These calculated values have been blurred a little, so none is exact

approximate HSE06 predicts that vacancy-mediated Mg diffusion on the Be sublattice in wurtzite beryllium oxide [P63mc, #186] (charge state -2) has a migration barrier in the (0 0 1) plane of 2.22 eV.

approximate r2SCAN predicts that vacancy-mediated C diffusion on the N sublattice in WC-type tantalum nitride [P-6m2, #187] has a migration barrier in the (0 0 1) plane of 4.66 eV.

approximate HSE06 gives Ni migration by the interstitial mechanism in Sc2O3 [Ia-3] (bixbyite, charge +2, unpaired electrons: 2) a migration energy (E_m) for three-dimensional transport of 2.26 eV.

approximate r2SCAN gives Sn hopping between interstitial positions in orthorhombic yttrium fluoride [Pnma, #62] (charge state +4) a migration barrier along [0 1 0] of 1.26 eV.

approximate r2SCAN predicts that Pd migration by the interstitial mechanism in Si2N2O [Cmc21] (orthorhombic, charge +1, unpaired electrons: 1) has a migration barrier along [0 0 1] of 0.4 eV.

approximate r2SCAN predicts that P migration by the vacancy mechanism in SiC [F-43m] (3C, on Si's site, paired with a vacancy of Si, charge +1) (remark: In r2SCAN the search met a form with two or more host atoms on other elements' sites, 3.4 eV under the path's top; The program warned of excitonic_instability at the lowest form or on the highest hop, so an electronic state may not be the lowest; At the highest saddle the closed shell isn't the lowest electronic state; If the spin changes on the way, to 2 unpaired electrons, the barrier in r2SCAN could be as low as 5.68 eV; If the spin changes on the way, to 2 unpaired electrons, the barrier in HSE06 could be as low as 6.40 eV) has a migration energy (E_m) for three-dimensional transport of 6.13 eV.

approximate r2SCAN predicts that Fe hopping between interstitial positions in corundum alumina [R-3c, #167] (charge state +2) (remark: At the highest saddle the closed shell isn't the lowest electronic state; If the spin changes on the way, to 4 unpaired electrons, the barrier in r2SCAN could be as low as 3.06 eV; If the spin changes on the way, to 4 unpaired electrons, the barrier in HSE06 could be as low as 2.54 eV; If the spin changes on the way, to 2 unpaired electrons, the barrier in r2SCAN in the smaller cell could be as low as 3.61 eV) has a migration barrier along [0 0 1] of 5.03 eV.

approximate r2SCAN gives W hopping between interstitial positions in ordered crystalline IGZO [P2/m, #10] (charge state +6) (remark: In r2SCAN a form with the displaced host atom further from the guest, or the host further rearranged, lies up to 2.0 eV below the lowest compact form) a migration barrier along [0 1 0] of 1.73 eV.